Machine-learning estimates for possibly hypothetical materials.

compound, space group, theory, lowest plasma frequency [eV]
Eu2RbCl6, #162, ML-r2SCAN+rVV10, 0.04
Tc6Mo3Cr, P21/m, ML-r2SCAN meta-GGA, 3.65
Ni9LaGe4, #129, ML-r2SCAN meta-GGA, 2.27
GaNi4Cu, #12, ML-r2SCAN meta-GGA, 4.77
PtCo3, #59, ML-r2SCAN meta-GGA, 5.31
AlZn3Y2, #69, ML-r2SCAN meta-GGA, 3.84
LuMgAlGe2, P3m1, ML-r2SCAN meta-GGA, 1.38
Y5As2Bi, I4/mcm, ML-r2SCAN meta-GGA, 1.60
Sr4SbGa, #15, ML-r2SCAN meta-GGA, 0.85
Tb2Ag4Al5, Immm, ML-r2SCAN meta-GGA, 2.76
Cu2PdSr2, #164, ML-r2SCAN meta-GGA, 3.44
Cu3Fe2, #166, ML-r2SCAN meta-GGA, 6.19
Y2RuAuAl4, Amm2, ML-r2SCAN meta-GGA, 2.71
ordered Al1.5In0.5Rh, #123, ML-r2SCAN meta-GGA, 4.91
Cu3Cr3BaTe2S5, #35, ML-r2SCAN meta-GGA, 0.39
MnAsTe4, #10, ML-r2SCAN+rVV10, 2.81
Sn4Co3Fe, #187, ML-r2SCAN meta-GGA, 2.28
TiRh2Sb, #123, ML-r2SCAN meta-GGA, 3.24
Au37Pd8Ga14Zn, #38, ML-r2SCAN meta-GGA, 4.06
In3Pd2Y4, #12, ML-r2SCAN meta-GGA, 2.14
BiMg2Y6, #71, ML-r2SCAN meta-GGA, 1.18
In6KBa2, #164, ML-r2SCAN meta-GGA, 3.04
Pt4MoN4, I4/m, ML-r2SCAN meta-GGA, 2.74
Pd2PrP2, #139, ML-r2SCAN meta-GGA, 4.21